Surrogate-model predictions

## rutile TiO2 (P42/mnm), Si_O-N_i pair
ML-predicted HSE06 results
remark: shallow levels aren't counted
E(+5/+3) − E_VBM: 1.9 eV

## zinc-blende SiGe, nearest-neighbour pair of substitutional Sn on the Ge site and the Co_i defect, an ordered alloy
surrogate HSE06 results
remark: shallow levels aren't counted
thermodynamic charge transition level (+1/0) from the valence band: 1.05 eV

## h-BN, tantalum at a boron site next to an extra, interstitial beryllium atom
ML-estimated HSE06 results
remark: shallow levels aren't counted
transition level above valence band (-1/-2): 5.37 eV

## wurtzite AlN, Fe substituting for Al and a single N atom replacing Al on neighbouring sites
ML-HSE06 results
remark: shallow levels aren't counted
transition level above valence band (0/-1): 3.02 eV

## monoclinic Ga2O3, Si in place of one Ga atom paired with a N atom at an interstitial site
ML-HSE06 results
remark: shallow levels aren't counted
position of the +1/0 level above the VBM: 2.27 eV

## wurtzite GaN (P63mc), complex of Li on the Ga site and an extra, interstitial Cr atom
ML-HSE06 results
remark: shallow levels aren't counted
transition level above valence band (+2/+1): 0.68 eV

## wurtzite ZnO, In on Zn's site next to interstitial N
ML-HSE06 results
remark: shallow levels aren't counted
transition level above valence band (+1/0): 1.07 eV

## alpha-Al2O3 (R-3c), complex of a Ba_Al substitution and iron replacing an aluminum atom
ML-HSE06 results
remark: shallow levels aren't counted
location of ε(+3/+2) above the valence band edge: 0.03 eV

## B1 MgO, complex of Al replacing a Mg atom and Lu substituting for Mg
estimated HSE06 results
remark: shallow levels aren't counted
transition level above valence band (+1/0): 6.17 eV

## alpha-quartz GeO2 (P3121), F_O substitutional defect next to the Co interstitial
ML-HSE06 results
remark: shallow levels aren't counted
location of ε(+1/0) above the valence band edge: 3.27 eV

## 4H-SiC, interstitial N beside interstitial Cu
ML-HSE06 results
remark: shallow levels aren't counted
transition level above valence band (+2/+1): 0.35 eV

## ceria (CeO2), Ge_Ce-Na_Ce pair
ML-estimated HSE06 results
remark: shallow levels aren't counted
thermodynamic -3/-5 level above the valence band: 3.46 eV